Calculated results with some random noise added

According to approximate r2SCAN, the Ta_Hf–V_Hf complex carrying total charge -3 in HfO2 (polar orthorhombic) has a long-range migration barrier (along [0 0 1]) of 2.93 eV.